Estimates, from a fitted model

# ML-estimated hardness [GPa]; ML-estimated highest Γ-point phonon frequency [cm⁻¹]; ML-estimated melting point T_m [kelvin]
LaHo2TaO7 = 8.6, 848, 2476
AgPtBr3 = 0.68, 224, 655
SiRh4C4 = 11.1, 998, 1577
Na5Co3Cl14 = 0.94, 324, 602
Y4N7 = 10.8, 1142, 1837
LiCuSe = 1.64, 322, 1258
Pt0.92Ni0.08Sb0.57Bi1.35 = 4.82, 181, 1051
SbTl3O3 (R3m) = 1.27, 566, 763
Fe3N1.0476O0.0324 = 8.5, 662, 1350
MgCdGe = 3.24, 208, 992
PtF2 = 2.74, 466, 1049
Fe5SiGe2 = 6.9, 388, 1323
RhVWTiZrC5 = 17.0, 780, 2343
TiMo2GaC2 (P63/mmc) = 4.93, 689, 2070
Co0.43Mo1.57NiGe = 7.8, 289, 1548
GdMo3B = 7.3, 490, 1918
Sc2Rh4Pd2B = 6.5, 473, 1772
MnSiP2 = 7.3, 499, 1370
RbAl13 = 2.91, 354, 952
Rb2Ga2As2S9 = 1.56, 453, 883
ordered Sr0.75Ca0.25ZrO3 (Im-3) = 9.8, 790, 2579
CsPt = 1.16, 212, 1019
Hf0.73Sc0.27B2 = 21.3, 827, 3375
YbEuCu2AgO5 = 5.7, 624, 1636